# Properties predicted by machine learning for real and hypothetical materials (not simulated directly)

| Crystal | Symmetry | Functional | Shear modulus μ [GPa] |
|---|---|---|---|
| GaCu2MnSb2 | I212121 | ML-r2SCAN+rVV10 | 34.8 |
| VCsP2O8 | I4/mmm | ML-r2SCAN+rVV10 | 33.1 |
| BaSr2Ge3Au18 | R-3m | ML-DFT-r2SCAN | 16.7 |
| Mg2LaCa2 | Cmcm | ML-DFT-r2SCAN | 15.2 |
| Pt4Bi3TlMg4 | Cmcm | ML-r2SCAN+rVV10 | 25.0 |
| Er4RhIn | P321 | ML-DFT-r2SCAN | 27.1 |
| Be2MnSi | I-4m2 | ML-DFT-r2SCAN | 119 |
| Mo2K3O8 | P42/nmc | ML-r2SCAN+U | 12.6 |
| Mo2Sr4Y3F2 | I4/mmm | ML-r2SCAN+rVV10 | 23.5 |
| TlGd2CaC5 | P-6m2 | ML-r2SCAN+rVV10 | 40.4 |
| Ga2CaS4 | I-4 | ML-r2SCAN+rVV10 | 13.9 |
| Mn3Ga3Fe12Te14S | C2/c | ML-DFT-r2SCAN | 16.6 |
| Mn3Ni4 | P4mm | ML-DFT-r2SCAN | 78 |
| Ho2CI2 | P-3m1 | ML-r2SCAN+D4 | 21.5 |
| ZnAuZrHf | Amm2 | ML-DFT-r2SCAN | 45.6 |
| Sr2Ge3Cd5 | Cmc21 | ML-DFT-r2SCAN | 28.8 |
| La6RuAu2 | P21/c | ML-DFT-r2SCAN | 12.2 |
| AlZnPt2 | P4/mmm | ML-r2SCAN+rVV10 | 77 |
| Nb2CuHoO8 | P2/c | ML-DFT-r2SCAN | 60 |
| WCuPd2Sc2Y3 | Amm2 | ML-DFT-r2SCAN | 27.6 |
| In3CuSi2 | P2/m | ML-DFT-r2SCAN | 25.0 |
| RhNiTa6 | Pm-3 | ML-DFT-r2SCAN | 108 |
| InMg2CuS4 | Pbcm | ML-r2SCAN+rVV10 | 28.4 |
| Ac7Te8 | P4332 | ML-r2SCAN+rVV10 | 22.3 |